Machine-learning estimates, not calculations

Formula, Symmetry, System, Method, Remark, Result
GaP, -, Vac_P–In_Ga, surrogate HSE06 hybrid DFT, shallow levels aren't counted, (-2/-3) triple acceptor level above the valence band 2.12 eV
AlN, P63mc, "Mn migration by the interstitial mechanism, wurtzite, charge +2", surrogate r2SCAN meta-GGA, -, migration barrier 1.96 eV
rhombohedral LaAlO3, R-3c, Ti on La's site next to interstitial La, ML-HSE06 hybrid DFT, -, "E_bind (Ti_La^× + La_i^••• -> (Ti_La–La_i)^•••, positive if bound) 1.29 eV"
monoclinic HfO2, P21/c, Ca on Hf's site next to Te on O's site, surrogate HSE06 hybrid DFT, -, "E_bind (neutral pair from neutral constituents, positive if bound) 3.45 eV"
wurtzite BeO, P63mc, Ba on Be's site next to F on O's site, ML-estimated HSE06 hybrid DFT, shallow levels aren't counted, (+1/-1) transition level above the valence band 7.08 eV
alpha-quartz SiO2, P3221, As on Si's site next to interstitial Be, ML-predicted HSE06 hybrid DFT, -, "E_bind (neutral pair from neutral constituents, positive if bound) 2.7 eV"
3C-SiC, F-43m, "diffusion of interstitial tin, q=0", estimated r2SCAN meta-GGA, -, migration barrier 1.8 eV
α-Al2O3, R-3c, O_i–Zn_Al, ML-predicted HSE06 hybrid DFT, -, "E_bind (Zn_Al′ + O_i^• -> (Zn_Al–O_i)^×, positive if bound) 0.95 eV"
wurtzite GaN, P63mc, "Zn on Ga's site next to interstitial vanadium (V, which isn't a vacancy)", ML-estimated HSE06 hybrid DFT, -, "E_bind (neutral pair from neutral constituents, positive if bound) 3.57 eV"
hexagonal BN, P63/mmc, "diffusion of interstitial strontium, q=+2", estimated HSE06 hybrid DFT, -, migration barrier 0.75 eV
Si, -, Si_i–Hf_Si, estimated HSE06 hybrid DFT, -, "E_bind (Fermi energy at the valence band edge, positive if bound) 0.76 eV"
CuAu-I ordered InGaAs2, P-4m2, "Al on Ga's site next to Sc on Ga's site, an ordered alloy", surrogate HSE06 hybrid DFT, -, "E_bind (Al_Ga^× + Sc_Ga^× -> (Al_Ga–Sc_Ga)^×, positive if bound) -0.03 eV"
MgO, Fm-3m, Nb on Mg's site next to Y on Mg's site, ML-HSE06 hybrid DFT, -, "E_bind (Nb_Mg^• + Y_Mg^• -> (Nb_Mg–Y_Mg)^••, positive if bound) -0.26 eV"
GaSb, F-43m, "C migration by the vacancy mechanism, zinc-blende, on Ga's site, paired with a vacancy of Ga, charge -2", ML-r2SCAN meta-GGA, -, migration barrier 2.26 eV
anatase TiO2, I41/amd, "diffusion of interstitial chromium, q=+1", ML-predicted r2SCAN meta-GGA, -, migration barrier 0.95 eV
2H-WS2, P63/mmc, As on S's site next to Y on W's site, ML-estimated HSE06 hybrid DFT, shallow levels aren't counted, (-2/-3) triple acceptor level above the valence band 1.36 eV